Machine-learning estimates, not calculations

[ML-r2SCAN+rVV10] film of Ta2N (11-2-1) on Mg (0001): ideal work of separation = 2.5 J/m²
[ML-r2SCAN+rVV10] film of TiN (001) on NiSi (210) (remark: this method has passed no lab check, and failed one on pairs that react): ideal work of separation = 1.86 J/m²
[ML-r2SCAN+rVV10] film of InBi (001) on IrO2 (110): ideal work of separation = 1.83 J/m²
[ML-r2SCAN+rVV10] film of InTe (110) on AlB2 (10-12): ideal work of separation = 1.08 J/m²
[ML-r2SCAN+rVV10] film of Sm2O2S (0001) on GaP (111)B: ideal work of separation = 0.89 J/m²
[ML-r2SCAN+rVV10] film of TiRu (100) on Rb2ZnCl4 (010) (remark: this method failed a lab check: work of separation): ideal work of separation = 0.66 J/m²
[ML-r2SCAN+rVV10] C2/m TaAs2(10-1) on P-62m Pt2Ge(10-10): ideal work of separation = 2.03 J/m²
[ML-r2SCAN+rVV10] Pm-3m YMg(110) on Cmcm TiSi2(021): ideal work of separation = 2.7 J/m²